Estimated by a model fitted to DFT

Within ML-predicted r2SCAN, the 0 state of C_int in ZrO2 (monoclinic) is found to have a migration energy of 2.02 eV.

Migration of interstitial Mg in Al2O3 (C2/m) (θ-phase, charge 0) was studied in estimated r2SCAN, where its migration barrier equals 0.64 eV.